Machine-learned estimates follow: all values approximate what the named method would give, and none is a calculation or measurement. Some random noise has been added.

At the estimated HSE06 level, the defect binding energy (pair and separate parts all uncharged, positive means bound) for a single Fe interstitial directly beside a single Se atom replacing Ge in Ge is 1.3 eV.
For an overlayer of Cu(001) on V-ended 211 MAX-type V2AlC(0001) with 3/4 ML of B at the buried interface (remark: this method has passed no lab check, and failed one on pairs that react), estimated r2SCAN+rVV10 gives the relaxed work of adhesion as about 3.57 J/m².
In this work, the interfacial work of separation (both surfaces relaxed, impurity retained by the one that binds it more strongly) for the TiN(001)/TiB(210) (FeB structure) boundary decorated with 8.9 atoms/nm² of Cl (remark: not checked against measurements) at the estimated r2SCAN level is 0.7 J/m².
At the estimated r2SCAN+rVV10 level, the work of separation for the Sn(100)-on-zircon-type ZrSiO4(101) interface carrying 11.9 atoms of O per square nanometre (remark: this method failed a lab check: a work of adhesion's change between two substrates) is about 1.1 J/m².
The estimated HSE06 value of the pair binding strength (energy by which the neutral pair lies below its separate neutral constituents) for a substitutional O atom as a nearest neighbour of the Na_Si substitutional defect in Si is 3.6 eV.
Question: For interstitial Na adjacent to a single Li atom replacing In in crystalline InGaZnO4, with Ga and Zn ordered in rows (remark: all defects neutral), what is the pairwise binding energy in estimated HSE06? Answer: about 4.4 eV.
Applied to the Nb interstitial immediately neighbouring a single Al interstitial in 3C-SiC, estimated HSE06 gives the pair stabilization energy (energy saved by combining two neutral defects into a neutral complex) as about 1.9 eV.
When SiGe, ordered as zinc blende (the real alloy is random) containing the Ca-on-Si substitution and O at a site normally held by Si as nearest neighbours is treated with estimated HSE06, the binding energy (neutral pair relative to its separate neutral parts, positive if bound) is 2.5 eV.
We consider a monovacancy with one N and two In substituted in its first shell in silicon, for which the estimated HSE06 total binding energy (energy released on assembling the neutral cluster from isolated neutral defects) is 5.60 eV.
Going by estimated HSE06, the neutral binding energy (referenced to the two isolated neutral defects, positive if pairing is favoured) for a single Se atom replacing P immediately neighbouring Al substituting for In in zinc-blende InP should be 0.19 eV.
System: the Al(111)/CrB-type TaB(101) junction incorporating Cl impurities at 1.2e15 cm⁻² (remark: this method has passed no lab check, and failed one on pairs that react); functional: estimated r2SCAN+rVV10; work of adhesion (energy per area to part the interface into relaxed surfaces, leaving the impurity where the energy is lower): 0.8 J/m2.
Estimated bulk-to-interface segregation energy for an interstitial vanadium atom where Er5Si3 (Mn5Si3 type) meets Si(001) (remark: an idealized interface) (estimated r2SCAN): about -2.0 eV.
According to estimated HSE06, the pair binding energy (neutral charge states, negative if unbound) for the defect formed when a vacant Ti site captures interstitial H in anatase TiO2 equals about 3.8 eV.
The estimated HSE06 pair binding energy for a single S interstitial with a single Sb atom replacing P as its nearest neighbour in zinc-blende InP (remark: all defects neutral) is about 0.3 eV.
Q: What is the estimated HSE06 neutral complex binding energy for a defect pair in Si (Fd-3m) with interstitial S next to the In_Si substitutional defect? A: about 0.55 eV.
